Q: What does ML-HSE06 + spin-orbit coupling give for an Al₀.₇₅Ga₀.₂₅P/Ge heterostructure on GaAs₀.₃₁₂₅P₀.₆₈₇₅(110) (remark: this method failed a lab check)?
A: The hole barrier from the first layer into the second is -1.76 eV.

Task: estimate the ML-HSE06 + spin-orbit coupling result for an In₀.₄₃₇₅Ga₀.₅₆₂₅As/Al₀.₅Ga₀.₅Sb heterostructure on In₀.₄₈₂Al₀.₅₁₈As(001) (remark: this method failed a lab check).
Answer: hole barrier from the first layer into the second -0.65 eV

Task: estimate the ML-HSE06 + spin-orbit coupling result for an In₀.₁₂₅Ga₀.₈₇₅As/Al₀.₂₅Ga₀.₇₅P heterostructure on GaAs(110) (remark: this method failed a lab check).
Answer: hole barrier from the first layer into the second 0.55 eV

Q: What does ML-HSE06 + spin-orbit coupling give for a GaAs/In₀.₄₃₇₅Ga₀.₅₆₂₅As₀.₉₃₇₅P₀.₀₆₂₅ heterostructure on AlAs(001) (remark: this method failed a lab check)?
A: The hole barrier from the first layer into the second is -0.12 eV.

Task: estimate the ML-HSE06 + spin-orbit coupling result for an In₀.₁₈₇₅Ga₀.₈₁₂₅As₀.₅₆₂₅P₀.₄₃₇₅/Cd₀.₃₁₂₅Mg₀.₆₈₇₅S heterostructure on Ge(110) (remark: this method failed a lab check).
Answer: hole barrier from the first layer into the second 2.00 eV

Q: What does ML-HSE06 + spin-orbit coupling give for an InAs/In₀.₂₅Al₀.₃₇₅Ga₀.₃₇₅Sb heterostructure on InP(001) (remark: this method failed a lab check)?
A: The hole barrier from the first layer into the second is -0.66 eV.

Task: estimate the ML-HSE06 + spin-orbit coupling result for Cd0.25Mg0.75S/Al0.625Ga0.375As0.875P0.125 on Ge(001) (remark: this method failed a lab check).
Answer: hole barrier from the first layer into the second -1.97 eV

Task: estimate the ML-HSE06 + spin-orbit coupling result for GaAs/In0.125Ga0.875P0.875Sb0.125 on GaAs(001) (remark: this method failed a lab check).
Answer: hole barrier from the first layer into the second 0.11 eV

Task: estimate the ML-HSE06 + spin-orbit coupling result for an InAs/In₀.₅Al₀.₅As₀.₅Sb₀.₅ heterostructure on GaSb(001) (remark: this method failed a lab check).
Answer: hole barrier from the first layer into the second -0.12 eV

Task: estimate the ML-HSE06 + spin-orbit coupling result for an In₀.₃₁₂₅Al₀.₆₈₇₅P/Al₀.₅Ga₀.₅As heterostructure on GaAs(110) (remark: this method failed a lab check).
Answer: hole barrier from the first layer into the second -0.54 eV

Task: estimate the ML-HSE06 + spin-orbit coupling result for a Si₀.₄₆₈₇₅Ge₀.₄₀₆₂₅Sn₀.₁₂₅/ZnSe₀.₉₃₇₅Te₀.₀₆₂₅ heterostructure on Ge(001) (remark: this method failed a lab check).
Answer: hole barrier from the first layer into the second 1.15 eV

Q: What does ML-HSE06 + spin-orbit coupling give for an Al₀.₀₆₂₅Ga₀.₉₃₇₅As/GaAs₀.₉₃₇₅P₀.₀₆₂₅ heterostructure on In₀.₅₆₂₅Al₀.₄₃₇₅P(001) (remark: this method failed a lab check)?
A: The hole barrier from the first layer into the second is -0.03 eV.

Task: estimate the ML-HSE06 + spin-orbit coupling result for a Hg₀.₅₆₂₅Cd₀.₄₃₇₅Te/Hg₀.₆₈₇₅Cd₀.₁₂₅Mg₀.₁₈₇₅S₀.₀₆₂₅Te₀.₉₃₇₅ heterostructure on CdTe(001) (remark: this method failed a lab check).
Answer: hole barrier from the first layer into the second 0.06 eV

Task: estimate the ML-HSE06 + spin-orbit coupling result for a Ge/GaAs₀.₀₆₂₅Sb₀.₉₃₇₅ heterostructure on Si₀.₂₅Ge₀.₇₅(001) (remark: this method failed a lab check).
Answer: hole barrier from the first layer into the second -0.45 eV

Q: What does ML-HSE06 + spin-orbit coupling give for a GaAs₀.₀₆₂₅Sb₀.₉₃₇₅/Al₀.₀₆₂₅Ga₀.₉₃₇₅As₀.₈₇₅Sb₀.₁₂₅ heterostructure on GaAs(001) (remark: this method failed a lab check)?
A: The hole barrier from the first layer into the second is 0.92 eV.

Q: What does ML-HSE06 + spin-orbit coupling give for an In₀.₃₇₅Ga₀.₆₂₅As₀.₁₂₅Sb₀.₈₇₅/In₀.₂₅Al₀.₇₅Sb heterostructure on In₀.₁₂₅Al₀.₈₇₅Sb(001) (remark: this method failed a lab check)?
A: The hole barrier from the first layer into the second is 0.29 eV.

Task: estimate the ML-HSE06 + spin-orbit coupling result for In0.0625Al0.125Ga0.8125N/Mg0.125Zn0.875O on Al0.1875Ga0.8125N(0001) (remark: this method failed a lab check).
Answer: hole barrier from the first layer into the second -0.01 eV

Task: estimate the ML-HSE06 + spin-orbit coupling result for a Ge/GaP₀.₇₅Sb₀.₂₅ heterostructure on GaAs(001) (remark: this method failed a lab check).
Answer: hole barrier from the first layer into the second 0.48 eV

Q: What does ML-HSE06 + spin-orbit coupling give for a Si₀.₁₅₆₂₅Ge₀.₈₄₃₇₅/Si₀.₅₆₂₅Ge₀.₄₃₇₅ heterostructure on Si₀.₅Ge₀.₅(001) (remark: this method failed a lab check)?
A: The hole barrier from the first layer into the second is 0.40 eV.

Q: What does ML-HSE06 + spin-orbit coupling give for AlP/In0.125Al0.875As on GaAs(001) (remark: this method failed a lab check)?
A: The hole barrier from the first layer into the second is -0.49 eV.

Q: What does ML-HSE06 + spin-orbit coupling give for a GaP/In₀.₈₇₅Al₀.₁₂₅As heterostructure on GaAs(110) (remark: this method failed a lab check)?
A: The hole barrier from the first layer into the second is -0.65 eV.

Q: What does ML-HSE06 + spin-orbit coupling give for a ZnO/In₀.₁₂₅Al₀.₈₇₅N heterostructure on AlN(0001) (remark: this method failed a lab check)?
A: The hole barrier from the first layer into the second is 0.60 eV.

Q: What does ML-HSE06 + spin-orbit coupling give for a ZnSe/In₀.₂₅Al₀.₇₅As₀.₇₅P₀.₂₅ heterostructure on GaP(110) (remark: this method failed a lab check)?
A: The hole barrier from the first layer into the second is -0.60 eV.

Q: What does ML-HSE06 + spin-orbit coupling give for an In₀.₅₆₂₅Ga₀.₄₃₇₅As/GaAs₀.₈₇₅Sb₀.₁₂₅ heterostructure on In₀.₃₇₅Al₀.₆₂₅As(001) (remark: this method failed a lab check)?
A: The hole barrier from the first layer into the second is -0.15 eV.